Estimates, from a fitted model

Columns: ML-estimated fundamental gap [eV]; ML-estimated α_L [10⁻⁶/K]
GaC₀.₀₂N₀.₉₈: 3.3 3.8
LuLiSe₂: 2.9 16.9
FeBAsH₆CS₅: 2.2 17.8
MoYbO₄Cl: 3.2 9.9
Na₀.₁Ag₀.₉Cl: 3.0 30.9
Tl4CdF6: 3.9 25.6
Li2Zn(SnS3)2: 2.9 12.4
Ge₃₀H₃₈P₂O₂Mn₂ (P2₁/c): 2.1 18.8
TlBS₀.₀₆Se₂.₉₄: 1.7 20.0
MgH₆C₄S₅.₈₈Se₀.₁₂: 3.2 23.9
Ba₀.₉₈Ca₀.₀₂Te: 3.3 14.8
Cs₂HYBr₆: 5.4 34.9
CuPrBaSe₃: 1.9 14.7
Ir₂Fe₃Na₁₃O₁₅: 0.9 19.1
Ga₅S₁₂Tb₃: 2.6 10.1
Cu₂SnGeSe₄: 1.2 9.9